ML-DFT (r2SCAN) gives the RbTaSi2O7(100) surface in P4bm, No. 100 a VBM depth below vacuum of 5.91 eV. ML-hybrid DFT (HSE06) predicts that CH4GaNaO7P2 in P21/c, No. 14 has an estimated band gap of 6.94 eV. ML-DFT (r2SCAN) gives a neutral O-site vacancy (VO) in Li10Mg4O9 in P2/c, No. 13 (under oxygen-rich conditions) a defect formation enthalpy ΔHf of 6.95 eV. ML-DFT (r2SCAN) predicts that NdMgMn2IrAu4 in Pm, No. 6 has an electron-phonon resistivity at 300 K of 36.7 μΩ-cm. ML-DFT (r2SCAN) predicts that cubic antiperovskite Sr3AsN has a high-frequency dielectric constant ε∞ of 7.69. ML-r²SCAN+rVV10 with HSE06 band edges predicts that Fddd RuAl2(101) on Pnma YCrO3(110) has a band offset VBM(RuAl2) − VBM(YCrO3) of 2.99 eV. ML-r²SCAN+rVV10 with HSE06 band edges gives Ni3Sn4(100) (C2/m) deposited on Sc2Si2O7(110) (C2/m) (remark: this method failed a lab check) an electron Schottky barrier of 1.80 eV. ML-DFT (r2SCAN) gives a-SiO2 with an YSr overlayer (remark: a learned potential made the glass; this method failed a lab check) a gate electrode EWF of 2.88 eV. ML-r²SCAN+rVV10 gives melt-quenched amorphous Hf–Al–Ta–O–N (27 at.% Hf, 6.6 at.% Al, 2.9 at.% Ta, 48.3 at.% O and 15.2 at.% N) (remark: a learned potential made the glass) a ΔEf of -3.08 eV per atom. ML-DFT (r2SCAN) gives a neutral Si-site vacancy (VSi) in TiSi in Cmcm, No. 63 (under silicon-rich conditions) a defect formation enthalpy ΔHf of 2.54 eV. ML-r²SCAN+rVV10 predicts that Pt2HfS6 in P-31m, No. 162 has an electron band mass of 0.78 mₑ. an ML model of a dielectric-dependent hybrid + spin-orbit coupling predicts that SrZr0.5Ti0.5O3/K0.5Ag0.5Ta0.5Sb0.5O3 on CaZrO3(001) (remark: this method failed a lab check) has a band offset VBM(SrZr0.5Ti0.5O3) − VBM(K0.5Ag0.5Ta0.5Sb0.5O3) of -0.04 eV. ML-DFT (r2SCAN) gives the (130) surface of Ta2MoTc2 in Cmmm an E_surf of 3.39 J m-2. ML-DFT (r2SCAN) predicts that the W5Ge11(101) surface in C2/m, No. 12 has an E_surf of 1.43 J m-2. ML-DFT (r2SCAN) gives a neutral Ba vacancy in Ba6Pd3Au in P21/m (Ba-rich) a defect formation enthalpy ΔHf of 1.38 eV. ML-DFT (r2SCAN) predicts that a dilute Ga dopant in Pt has a solution energy referenced to the solute's elemental chemical potential of -1.84 eV. ML-DFT (r2SCAN) gives Ag2ZrSe3 in R3, No. 146 an electronic part of the relative permittivity at the r²SCAN level of 10.8. ML-RPBE gives the FePt5Ag2(112) surface in I4/mmm, No. 139 a DFT-RPBE adsorption energy E_ads of Cl of -0.75 eV. ML-r²SCAN with HSE06 band edges gives Zn on the In site (ZnIn) in Ba3In2O6 in I4/mmm, No. 139 (remark: further charges may be stable) an acceptor level (0/-1) above Ev of 0.74 eV. ML-r²SCAN+rVV10 gives BaNiF6(11-20) (R-3m) on LaN(100) (Fm-3m) (remark: this method failed a lab check) an ideal work of separation of 1.91 J m-2. ML-r²SCAN+rVV10 predicts that TiTe3H28C10S3N10 in P-1, No. 2 has an electron band mass of 7.1 mₑ. ML-hybrid DFT (HSE06) gives Sn3Nb(PO4)4 in Pm, No. 6 an estimated band gap of 1.88 eV. ML-r²SCAN+rVV10 predicts that Fm-3m Pt(111) on I-42d CuInSe2(101) (remark: this method failed a lab check) has an ideal work of separation of 1.83 J m-2. ML-r²SCAN with HSE06's shift gives melt-quenched amorphous Al–Si–La–O (24.2 at.% Al, 11 at.% Si, 2.6 at.% La and 62.2 at.% O) (remark: a learned potential made the glass; this method failed a lab check) an estimated optical band gap (Tauc) of 6.51 eV. ML-DFT (r2SCAN) gives Fe7Rh8Ga in P4/mmm, No. 123 a shear elastic modulus of 88 GPa. ML-r²SCAN with HSE06 band edges predicts that an O antisite on the Cu site (OCu) in LiNdCu2O4 in P-3m1, No. 164 (remark: further charges may be stable; 4f levels left out) has an acceptor level (0/-1) above Ev of 1.19 eV. ML-DFT (r2SCAN) gives Na3CuF7 in Cm an estimated band gap of 0.23 eV. ML-hybrid DFT (HSE06) gives Nb4MoO13 in Immm, No. 71 a high-frequency dielectric constant ε∞ of 5.12. ML-DFT (r2SCAN) predicts that Co2Ni8Zn in C2/m has an incompressibility of 209 GPa. ML-DFT (r2SCAN) predicts that BaMgIrAl2 in P4/mmm, No. 123 has an estimated band gap of 0.00 eV. ML-hybrid DFT (HSE06) predicts that melt-quenched amorphous SiAsSbSe (atomic ratio Si:As:Sb:Se = 22:18:21:39) (remark: a learned potential made the glass) has an estimated Eg (without band tails) of 1.88 eV. ML-DFT (r2SCAN) predicts that Gd2O2(CN2) in P-3, No. 147 has an electronic part of the relative permittivity at the r²SCAN level of 4.09.